Crystal & Symmetry & Functional & Remark & Predicted band gap [eV] \\
\hline
Li3Fe2F7 & C2/c & ML-HSE & - & 3.87 \\
Cs2PdBr3F & Amm2, orthorhombic & ML-HSE & - & 2.90 \\
BeZnBi2O5 & Pmm2, orthorhombic & ML-PBE0 & - & 3.30 \\
Be2GeSnAs4 & P21, monoclinic & ML-HSE06 with spin-orbit coupling & - & 1.01 \\
PmB3O6 & C2/c, monoclinic & ML-HSE & 4f levels left out & 7.45 \\
Na8MgIn6TiSe16 & R-3m, rhombohedral & ML-HSE & - & 1.33 \\
La2MnSnO6 & R-3, rhombohedral & ML-HSE & - & 3.54 \\
NaDyMg9GeTe6S7 & P1, triclinic & ML-HSE & 4f levels left out & 1.89 \\
AgLa3O5 & P21212, orthorhombic & ML-HSE & - & 3.62 \\
Zn2InPaO6 & C2/m, monoclinic & ML-DD-r²SCANH with spin-orbit coupling & - & 5.02 \\
MoNb3Se8 & Pm & ML-HSE & - & 0.00 \\
Ag3(AsF6)F6 & P-1, triclinic & ML-HSE & - & 1.20 \\